Machine-learning estimates, not calculations

ML-estimated r2SCAN+rVV10 gives a film of cubic zinc selenide (110) on tetragonal zinc silicon arsenide (101) a work of separation of 0.61 J/m². ML-estimated r2SCAN+rVV10 predicts that a film of orthorhombic platinum silicide (100) on rhombohedral sodium yttrium sulfide (0001) (remark: this method failed a lab check: work of separation) has a work of separation of 0.82 J/m². ML-estimated r2SCAN+rVV10 predicts that a film of hexagonal manganese antimonide (10-11) on tetragonal Ti5Se4(100) has a work of separation of 1.07 J/m². ML-estimated r2SCAN+rVV10 predicts that a film of hexagonal ruthenium(0001) on tetragonal titanium diantimonide (112) has a work of separation of 3.43 J/m². ML-estimated r2SCAN+rVV10 gives a film of fcc copper(110) on tetragonal tin(101) a work of separation of 2.22 J/m². ML-estimated r2SCAN+rVV10 gives Pm-3m AuZn(111) on P63/mmc K3Bi(0001) (remark: this method failed a lab check: work of separation) a work of separation of 1.05 J/m². ML-estimated r2SCAN+rVV10 gives a film of B1 sodium iodide (110) on cubic SiGe(110) a work of separation of 0.4 J/m². ML-estimated r2SCAN+rVV10 predicts that a film of L12 CuAu3(110) on monoclinic Sb2AsS2(20-1) (remark: this method failed a lab check: work of separation) has a work of separation of 1.08 J/m². ML-estimated r2SCAN+rVV10 gives a film of L12 NbRh3(111) on cubic barium sulfide (100) (remark: this method failed a lab check: work of separation) a work of separation of 1.41 J/m². ML-estimated r2SCAN+rVV10 predicts that P42/mnm RuO2(101) on P63/mmc Os(10-10) has a work of separation of 3.47 J/m². ML-estimated r2SCAN+rVV10 predicts that P4/nmm PrOI(001) on P21/c NdSe2(100) has a work of separation of 0.42 J/m². ML-estimated r2SCAN+rVV10 gives the iron(110)–molybdite-structured molybdenum trioxide (100) interface (remark: this method failed a lab check: a work of adhesion's change between two substrates) a work of separation of 1.68 J/m².